Surrogate-model predictions

Task: estimate the ML-estimated r2SCAN+rVV10 result for cubic K₂Se(110) with a tetragonal CuGaSe₂(110) overlayer.
Answer: work of separation 0.65 J m⁻²

Task: estimate the ML-estimated r2SCAN+rVV10 result for monoclinic Ba₃P₁₄(010) with a rhombohedral RbLuSe₂(10-11) overlayer.
Answer: work of separation 0.39 J m⁻²